Estimates only: a machine-learned model predicted what each named method would give, and no value below is a calculation or measurement. Some random noise has been added.

Method: ML-predicted HSE06 hybrid DFT; property: pair binding energy (neutral defects, positive means attraction); structure: a vacancy–gold defect pair (V_In–Au_i) in indium(III) phosphide; value: about 3.4 eV.
Our ML-predicted HSE06 hybrid DFT estimate of the complex binding energy (positive means attraction) for neutral pair from neutral constituents for interstitial N next to interstitial W in 2H-WS2 (P63/mmc) is about 2.0 eV.
This section concerns the Pd-W pair (Pd_Be–W_i) in wurtzite beryllia (No. 186), whose complex binding energy (energy cost of separating the pair) for neutral defects in ML-predicted HSE06 hybrid DFT is about 3.89 eV.
Entry for a pair made of a cerium vacancy and interstitial zirconium in fluorite CeO<sub>2</sub>: ML-predicted HSE06 hybrid DFT E<sub>b</sub> for neutral pair from neutral constituents (positive = bound) = 9.1 eV.
[ML-predicted HSE06 hybrid DFT] The binding energy Eb (positive if bound) for neutral pair from neutral constituents for the Ta_i–Si_O center in fluorite CeO2 is 0.7 eV.
